Estimates, from a fitted model

ML-estimated lattice constant a [Å]:
rhombohedral Cu2.12Ni0.88Sn2Te2 [R-3m]: 4.91
ZrCuNiSb [P4/nmm]: 4.98
cubic BiMgLu [F-43m]: 6.02
rhombohedral Sc2SeI2 [R-3m]: 3.86
cubic PbCa2Ba [F-43m]: 7.2
hexagonal Si2Co6B [P-62m]: 6.4
tetragonal Zn8Mn4Sc [I4/mmm]: 8.0
cubic HoH0.73O1.27 [Fm-3m]: 4.84